Neural-network predictions for materials that may not exist (not calculations):

ML-DFT (r2SCAN) run on N7 Np1 Pa3 in Cmcm, No. 63 finished: formation energy = -1.79 eV/atom
ML-DFT (r2SCAN) run on Cu2 La2 W1 in P4/mbm, No. 127 finished: formation energy = 0.09 eV/atom